Surrogate-model predictions

Formula & Method & Remark & Ideal work of separation [J m⁻²] \\
\hline
I41/amd Mo2N(100) on P63/mmc Os(10-10) & ML-estimated r2SCAN+rVV10 & - & 4.8 \\
Cmcm NaAlF4(010) on F-43m ErNiSb(110) & ML-estimated r2SCAN+rVV10 & - & 0.5 \\
cubic Co$_{2}$MnSi(110)/cubic ErSb(100) & ML-estimated r2SCAN+rVV10 & - & 2.1 \\
P21/m ZrS3(001) on Pnma Sr3GeO(100) & ML-estimated r2SCAN+rVV10 & - & 1.3 \\
TiSi$_{2}$(001) (Fddd)/tetragonal Ag$_{2}$BaGeS$_{4}$(110) & ML-estimated r2SCAN+rVV10 & this method failed a lab check: work of separation & 1.3 \\
tetragonal Hf$_{3}$Si$_{2}$(100)/cubic Ge(100) & ML-estimated r2SCAN+rVV10 & this method failed a lab check: work of separation & 2.8 \\
monoclinic SrBi$_{2}$O$_{4}$(100)/cubic KMgF$_{3}$(100) & ML-estimated r2SCAN+rVV10 & - & 0.3 \\
Pm-3m SrHg(110) on Pnma CsPbBr3(010) & ML-estimated r2SCAN+rVV10 & this method failed a lab check: work of separation & 1 \\
rhombohedral Bi(01-12)/hexagonal Ta$_{3}$AlC$_{2}$(0001) & ML-estimated r2SCAN+rVV10 & - & 2.9 \\
orthorhombic CuSe$_{2}$(101)/tetragonal HgCdTe$_{2}$(112) [zincblende (110)] & ML-estimated r2SCAN+rVV10 & this method failed a lab check: work of separation & 0.3 \\
cubic MgO(100)/cubic InAs(100) & ML-estimated r2SCAN+rVV10 & - & 0.6 \\
orthorhombic NiSb$_{2}$(010)/monoclinic As$_{2}$Te$_{3}$(100) & ML-estimated r2SCAN+rVV10 & this method failed a lab check: work of separation & 0.7 \\
cubic Rh(100)/orthorhombic BaAg$_{2}$(112) & ML-estimated r2SCAN+rVV10 & - & 2.9 \\
P63/mmc Zr(10-10) on R-3m KNdS2(0001) & ML-estimated r2SCAN+rVV10 & this method failed a lab check: work of separation & 0.4 \\
cubic TiC(100)/cubic PdGa(100) & ML-estimated r2SCAN+rVV10 & - & 2 \\
orthorhombic K$_{2}$PtS$_{2}$(001)/tetragonal Ba$_{2}$HfS$_{4}$(001) & ML-estimated r2SCAN+rVV10 & - & 0.4 \\
cubic NdMg$_{2}$(100)/cubic HoTe(100) & ML-estimated r2SCAN+rVV10 & - & 1.3 \\
Cu$_{3}$Au(111)/InTaO$_{4}$(010) interface & ML-estimated r2SCAN+rVV10 & this method failed a lab check: a work of adhesion's change between two substrates & 1.4 \\
Al(111)/LiGaO$_{2}$(100) interface & ML-estimated r2SCAN+rVV10 & this method failed a lab check: a work of adhesion's change between two substrates & 1.9 \\
I4/mmm WSi2(101) on Pm-3m TiRu(110) & ML-estimated r2SCAN+rVV10 & - & 4.8 \\
trigonal Ni$_{2}$In$_{3}$(0001)/rhombohedral Cr$_{2}$O$_{3}$(0001) & ML-estimated r2SCAN+rVV10 & this method failed a lab check: work of separation & 1.7 \\
trigonal PdTe$_{2}$(0001)/monoclinic Y$_{2}$Si$_{2}$O$_{7}$(110) & ML-estimated r2SCAN+rVV10 & this method failed a lab check: work of separation & 0.4 \\
cubic SrMnO$_{3}$(111)/cubic K$_{2}$Se(111) & ML-estimated r2SCAN+rVV10 & - & 1 \\
P63/mmc NbSe2(0001) on I41/a ZrGeO4(112) & ML-estimated r2SCAN+rVV10 & this method failed a lab check: work of separation & 0.5 \\